an YSi(010) [Cmcm]/ZrTe3(001) [P2_1/m] stack was studied in ML-r2SCAN+rVV10 (remark: this method failed a lab check), where its interfacial work of separation equals 1.4 J/m2.

Fm-3m TiC(100) on Cmc21 SrBi2Ta2O9(100) was studied in ML-r2SCAN+rVV10 (remark: this method failed a lab check), where its interfacial work of separation equals 1.5 J/m2.

Within ML-r2SCAN+rVV10, Pm-3m TiTc(110) on I4/mmm Ca4As2O(001) (remark: this method failed a lab check) is found to have an interfacial work of separation of 1.6 J/m2.

Within ML-r2SCAN+rVV10, a BN(110) [F-43m]/KCl(100) [Fm-3m] stack (remark: this method failed a lab check) is found to have an interfacial work of separation of 0.3 J/m2.